| Formula | Symmetry | System | Functional | Remark | Result |
|---|---|---|---|---|---|
| Co(0001) [P63/mmc]/Ti2AlC(0001) [P63/mmc] | - | - | ML-r2SCAN+rVV10 | this method failed a lab check | W_sep 4.96 J m-2 |
| MnFe5Al2 | Pna21 | (120) surface | an ML model of the study of adsorption in HSE06 (starting from r2SCAN's structures) | - | ΔE_ads(H2O) at the HSE06 level -0.64 eV |
| zirconium titanium vanadium boride Zr3TiV2B12 | P6/mmm, hexagonal | - | ML-r²SCAN | - | plasma frequency 4.71 eV |
| HfPd4PtNi4 intermetallic | Cmmm, orthorhombic | (110) face | ML-r²SCAN | - | work function Φ 4.65 eV |